Properties predicted by machine learning for materials that may not exist (not calculations):

When LaScO3/Ba0.5Sr0.5TiO3 on SrHfO3(001) is calculated with an ML model of a dielectric-dependent hybrid with spin–orbit coupling (remark: this method failed a lab check), the conduction band offset (Ba0.5Sr0.5TiO3 relative to LaScO3) is -2.6 eV.